crystal & space group & functional & bulk elastic modulus [GPa] \\
\hline
orthorhombic Ba$_3$Li$_2$Ga$_2$AgAs$_5$ & Pnnm & ML-r2SCAN+rVV10 & 48.2 \\
trigonal Sc$_3$Ti$_4$Tc$_{16}$Cu & P3m1 & ML-r²SCAN & 226 \\
TiC7O16 & Cmmm & ML-r²SCAN & 16.7 \\
YMg2In & P4/mmm & ML-r²SCAN & 51.0 \\